Output of a DFT surrogate for known or invented materials

## 1L GaTe on a V(100) electrode
ML-r²SCAN+rVV10 results
unrelaxed work of separation: 4.27 J/m²

## Ge2O6Zr [P-31m], neutral O vacancy defect, O-rich conditions
ML-DFT-r2SCAN results
formation energy: 5.26 eV